Machine-learning estimates:

We ran ML-DFT (r2SCAN) on a (100)-oriented surface of Cu2 Mg1 O2 Se2 Si1 (C2) (from the bulk band edges) and found that its VBM depth below vacuum is 4.68 eV.

We ran ML-hybrid DFT (HSE06) on a (01-12)-oriented surface of C1 Ca1 N2 (R-3m) (from the bulk band edges) and found that its VBM depth below vacuum is 5.51 eV.

When a (100)-oriented surface of Cs1 N2 V1 (Cmce) (from the bulk band edges) is calculated with ML-hybrid DFT (HSE06), the VBM depth below vacuum is 3.02 eV.

We ran ML-r2SCAN+U on a (010)-oriented surface of Co1 Na2 O8 Sr1 V2 (P2<sub>1</sub>/c) (from the bulk band edges) and found that its VBM depth below vacuum is 6.34 eV.

We ran ML-hybrid DFT (HSE06) on a (210)-oriented surface of Be1 Ge1 O5 Ti1 (Pnma) (from the bulk band edges) and found that its VBM depth below vacuum is 8.72 eV.

We ran ML-hybrid DFT (HSE06) on the (011) surface of CsSmSiS4 (P212121) (from the bulk band edges) (remark: 4f levels left out) and found that its VBM depth below vacuum is 5.73 eV.

When a (10-1)-oriented surface of N5 Sc1 Zr3 (Cm) (from the bulk band edges) is calculated with ML-DFT (r2SCAN), the VBM depth below vacuum is 4.33 eV.

When the (110) surface of AgCd2InSe4 (I-42m) (from the bulk band edges) is calculated with ML-r2SCAN+rVV10, the VBM depth below vacuum is 5.81 eV.

When a (110)-oriented surface of C<sub>8</sub>H<sub>14</sub>N<sub>2</sub>O<sub>9</sub>Hg (C2/c) (from the bulk band edges) is calculated with ML-hybrid DFT (HSE06), the VBM depth below vacuum is 7.44 eV.

When a (12-30)-oriented surface of Mo1 O6 Zn3 (P3) (from the bulk band edges) is calculated with ML-DFT (r2SCAN), the VBM depth below vacuum is 7.17 eV.

We ran ML-DFT (r2SCAN) on a (100)-oriented surface of N4 Si1 Zn4 (I-4) (from the bulk band edges) and found that its VBM depth below vacuum is 5.09 eV.

We ran ML-hybrid DFT (HSE06) on a (10-1)-oriented surface of Bi1 O5 Os1 P1 (P2<sub>1</sub>/c) (from the bulk band edges) and found that its VBM depth below vacuum is 5.31 eV.

When a (10-11)-oriented surface of B2 Ca6 N3 P3 (P6<sub>3</sub>) (from the bulk band edges) is calculated with ML-hybrid DFT (HSE06), the VBM depth below vacuum is 3.24 eV.

We ran ML-hybrid DFT (HSE06) on a (010)-oriented surface of Ca3 Ge2 Sr1 (Pmc2<sub>1</sub>) (from the bulk band edges) and found that its VBM depth below vacuum is 2.80 eV.

When the (11-20) surface of Ca4PtO6 (R-3c) (from the bulk band edges) is calculated with ML-DFT (r2SCAN), the VBM depth below vacuum is 3.99 eV.

When a (001)-oriented surface of Lu2 O4 Sn1 (P2<sub>1</sub>2<sub>1</sub>2<sub>1</sub>) (from the bulk band edges) is calculated with ML-hybrid DFT (HSE06), the VBM depth below vacuum is 5.16 eV.